Neural-network predictions for known or invented materials.

When AlGaN₂(0001̄) with an Ag₃Sn overlayer is calculated with ML-DFT (r2SCAN), the interface energy is 1.8 J m⁻².
We ran ML-DFT (r2SCAN) on InP(110) with an Yb₃Si₅ overlayer and found that its interface energy is 0.1 J m⁻².
When Ti2In5 on β-Ga2O3(001) is calculated with ML-DFT (r2SCAN), the interface energy is -0.5 J m⁻².
When AlGaAs₂(001) with an AuSb₂ overlayer is calculated with ML-DFT (r2SCAN), the interface energy is 0.8 J m⁻².
When NbB2 on GaP(110) is calculated with ML-DFT (r2SCAN), the interface energy is 1.1 J m⁻².
We ran ML-DFT (r2SCAN) on Zr2Ag on Ga2AsSb(001) and found that its interface energy is -0.9 J m⁻².
We ran ML-DFT (r2SCAN) on AlN(101̄0) with an YRh₅ overlayer and found that its interface energy is 1.2 J m⁻².
We ran ML-DFT (r2SCAN) on AlP(110) with a HfSi overlayer and found that its interface energy is 1.0 J m⁻².